Estimated by a model fitted to DFT

monoclinic Ga2O3, complex of substitutional F on the O site and the Ta_Ga substitutional defect at nearest-neighbour separation; surrogate HSE06; reaction energy gain for F_O(+1) + Ta_Ga(0) → F_O–Ta_Ga(+1) 0.01 eV
wurtzite GaN, one Ca atom in place of a host Ga atom next to the N interstitial; ML-HSE06; complex binding energy with E_F at the valence band's top 1.87 eV
polar orthorhombic HfO2 [Pca21], complex of Te at an O site and a V_Hf vacancy; ML-predicted HSE06; binding energy (positive if they attract) (Te_O(+2) + v_Hf(0) → Te_O–v_Hf(+2)) 6.82 eV
monoclinic ZrO2 [P21/c], single Cu interstitial next to Hf occupying one Zr site; ML-predicted HSE06; reaction energy gain for Hf_Zr(0) + Cu_i(+1) → Hf_Zr–Cu_i(+1) 0.02 eV